Output of a DFT surrogate (not first-principles results):

We ran ML-HSE06 on InP<sub>2</sub>O<sub>2</sub>N<sub>3</sub> [Cm, no. 8] and found that its clamped-ion dielectric permittivity ε(∞) is 3.9.

We ran ML-r2SCAN+rVV10 on YTeSe [P2<sub>1</sub>/m, no. 11] and found that its shear modulus G is 21 GPa.

When the (001) surface of KNaGa2Se4 [C2/c] is calculated with ML-r2SCAN, the VBM depth below vacuum is 5.1 eV.

When ZnAlC<sub>3</sub>N<sub>11</sub> [P4<sub>2</sub>/mnm, no. 136] is calculated with ML-r2SCAN+rVV10, the m<sub>h</sub>* is 4 m0.

When the Ge(110)–ZrNi interface is calculated with ML-r2SCAN, the energy per unit interface area is -0.1 J/m2.

When ordered InSe<sub>0.75</sub>S<sub>0.25</sub> [Pmn2<sub>1</sub>, no. 31] is calculated with ML-r2SCAN+rVV10, the directionally averaged lattice thermal conductivity κ<sub>l</sub> at room temperature for a monoisotopic composition (Peierls–Boltzmann equation, r2SCAN) is 2.6 W m⁻¹ K⁻¹.

We ran ML-r2SCAN+rVV10 on Ce(001)/NiSi(111) (remark: this method failed a lab check) and found that its interfacial cleavage energy is 3.4 J/m2.

When N replacing O (NO) in corundum-type Nb<sub>2</sub>Mg<sub>4</sub>O<sub>9</sub> is calculated with ML-HSE06 (remark: further charges may be stable), the trap level E<sub>t</sub> − E<sub>v</sub> (-/0) is 2.0 eV.

We ran ML-DD-RSH-CAM on a vacancy on the Ag sublattice (VAg) in Ga<sub>3</sub>AgAs<sub>2</sub>Te<sub>2</sub> [P-4m2, no. 115] (remark: further charges may be stable) and found that its trap level E<sub>t</sub> − E<sub>v</sub> (-/0) is 0.0 eV.

We ran ML-r2SCAN with hybrid band edges on a-DyInO<sub>3</sub> on a GaN substrate (remark: a learned potential made the glass; this method failed a lab check; 4f levels left out) and found that its conduction band offset (insulator relative to the semiconductor) is -0.5 eV.

When amorphous Lu<sub>0.28</sub>As<sub>0.39</sub>Se<sub>0.33</sub> is calculated with ML-r2SCAN with HSE06's shift (remark: a learned potential made the glass; this method failed a lab check), the estimated Tauc gap is 1.7 eV.

We ran ML-r2SCAN on the Sr-Rh-Sn compound Sr<sub>2</sub>Rh<sub>2</sub>Sn [C2/c, no. 15] and found that its formation energy from the elements is -0.6 eV per atom.

We ran ML-r2SCAN+rVV10 with HSE06 band edges on Sb(0001)/ZnAl<sub>2</sub>O<sub>4</sub>(001) and found that its Schottky barrier to the conduction band is 3.0 eV.

When GaN/In0.375Al0.5625Ga0.0625N on AlN(10−10) is calculated with ML-HSE06+SOC (remark: this method failed a lab check), the barrier height for holes going from the first layer to the second layer is -0.1 eV.

We ran ML-r2SCAN0 on Y3AcO6 [R-3] and found that its clamped-ion dielectric permittivity ε(∞) is 3.4.

We ran ML-r2SCAN+rVV10 with HSE06 band edges on a film of orthorhombic BaAu<sub>2</sub>P<sub>4</sub>(001) on orthorhombic LaRhO<sub>3</sub>(110) and found that its barrier height for holes going from the film to the substrate is 0.8 eV.

We ran ML-r2SCAN+rVV10 on tetragonal TiH<sub>2</sub>(101)/hexagonal BeO(11-20) (remark: this method failed a lab check) and found that its work of separation (WoS) is 0.7 J/m2.

We ran ML-r2SCAN with HSE06 band edges on Al replacing Sc (AlSc) in Sc<sub>2</sub>O<sub>3</sub> (scandium oxide) [Ia-3, no. 206] (under the most favorable growth conditions for the defect) (remark: further charges may be stable) and found that its E<sub>form</sub> (E<sub>F</sub> at midgap) is 0.6 eV.

We ran ML-r2SCAN on the La-Ag-Zn compound La<sub>5</sub>AgZn<sub>2</sub> [Ibam, no. 72] and found that its bulk resistivity at room temperature is 210 micro-ohm cm.

When monoclinic AlGa<sub>3</sub>N<sub>4</sub>(010) [wurtzite (11-20)]/cubic HoN(100) is calculated with ML-r2SCAN+rVV10 (remark: this method failed a lab check), the work of separation (WoS) is 1.3 J/m2.

When amorphous Al71Zr19Ca10 oxide is calculated with ML-r2SCAN+rVV10 (remark: a learned potential made the glass), the formation energy per atom (E<sub>form</sub>) is -3.3 eV per atom.

We ran ML-r2SCAN+rVV10 on amorphous P<sub>0.12</sub>Te<sub>0.42</sub>S<sub>0.46</sub> (remark: a learned potential made the glass) and found that its formation energy per atom (E<sub>form</sub>) is 0.0 eV per atom.

We ran ML-r2SCAN on bismuth samarium oxide (Bi<sub>4</sub>Sm<sub>6</sub>O<sub>15</sub>) [C2/c, no. 15] and found that its effective mass of electrons is 1.3 m0.

We ran an ML model of a dielectric-dependent hybrid+SOC on the PbZr<sub>0.25</sub>Sn<sub>0.75</sub>O<sub>3</sub>/SrHf<sub>0.25</sub>Sn<sub>0.75</sub>O<sub>3</sub> heterojunction on a (001) SrZr<sub>0.5</sub>Hf<sub>0.5</sub>O<sub>3</sub> substrate (remark: this method failed a lab check) and found that its barrier height for holes going from the first layer to the second layer is 1.1 eV.

When the (21-31) surface of Co2NiB2Ru [R3m] is calculated with ML-r2SCAN, the work function Φ is 4.9 eV.

We ran ML-PBEsol on the Y-Rh-Ga compound Y<sub>2</sub>Rh<sub>3</sub>Ga<sub>9</sub> [Cmcm, no. 63] and found that its formation energy from the elements is -0.7 eV per atom.

When magnesium gallium tin sulfide (Mg<sub>3</sub>Ga<sub>2</sub>SnS<sub>8</sub>) [P2/m, no. 10] is calculated with ML-HSE06, the estimated energy band gap is 1.7 eV.

When the In<sub>0.25</sub>Al<sub>0.1875</sub>Ga<sub>0.5625</sub>As/SiGe (Ge content 87.5%) heterojunction on a (001) Si substrate is calculated with ML-HSE06+SOC (remark: this method failed a lab check), the barrier height for holes going from the first layer to the second layer is -0.5 eV.

We ran ML-r2SCAN on C<sub>12</sub>H<sub>10</sub>N<sub>4</sub>O<sub>3</sub> [P-1, no. 2] (remark: without LO-TO splitting) and found that its maximum zone-center phonon frequency (no LO-TO splitting) is 3232 cm^-1.

We ran ML-r2SCAN on NbTlB<sub>2</sub>O<sub>6</sub> [P2<sub>1</sub>/m, no. 11] and found that its estimated energy band gap is 3.2 eV.

We ran ML-r2SCAN+rVV10 with HSE06 band edges on a film of orthorhombic GeS(001) on orthorhombic GeS(100) and found that its barrier height for holes going from the film to the substrate is 0.0 eV.

We ran ML-r2SCAN on the (31-2) surface of La-Au-In compound LaAu<sub>4</sub>In<sub>5</sub> [C2/m, no. 12] and found that its surface energy γ is 0.7 J/m2.